Crystal & Space group & Theory & CBM effective mass [m_0] \\
\hline
KMnSn$_3$O$_8$ & Cm, No. 8 & ML-r²SCAN+U & 0.66 \\
MgGdP$_2$O$_7$ & P2$_1$/c, No. 14 & ML-r²SCAN+U & 36 \\
MnFe$_3$Co$_2$F$_9$ & P2$_1$, No. 4 & ML-r²SCAN+U & 2.46 \\
Na2PdI6 & P-31m & ML-r²SCAN+rVV10 & 1.53 \\
Ba$_3$Nb$_2$Bi$_6$F$_{46}$ & P$\bar{1}$, No. 2 & ML-DFT (r2SCAN) & 2.04 \\
Tl$_2$Ca(CO$_3$)$_2$ & R$\bar{3}$m, No. 166 & ML-HSE06 with spin-orbit coupling where it matters, over all directions & 0.76 \\
Pb$_{24}$H$_{34}$O$_{14}$ & P$\bar{1}$, No. 2 & ML-r²SCAN+rVV10 & 0.85 \\
Ba$_5$Sr$_{15}$Br$_2$N$_{10}$Cl$_8$ & Pmc2$_1$, No. 26 & ML-DFT (r2SCAN) & 0.59 \\
Rb$_3$Yb$_2$Br$_9$ & Cmc2$_1$, No. 36 & ML-r²SCAN+U+rVV10 & 30 \\
Cs$_4$Ag$_2$AsP & Cmmm, No. 65 & ML-r²SCAN+rVV10 & 0.40 \\
C$_{12}$H$_{13}$FO$_4$ & P$\bar{1}$, No. 2 & ML-r²SCAN+rVV10 & 7.4 \\
Bi$_4$Se$_3$S$_3$ & Pc, No. 7 & ML-r²SCAN+rVV10 & 0.34 \\